Calculated results with some random noise added

Task: estimate the approximate HSE06 result for a S–Y defect pair (S_O–Y_Hf) in monoclinic HfO2 (P21/c) (remark: the host may rearrange around S_O–Y_Hf(+5); S_O–Y_Hf(+5) may not be converged; a level of S_O–Y_Hf may be missing).
Answer: transition level above valence band (+5/+3) 1.03 eV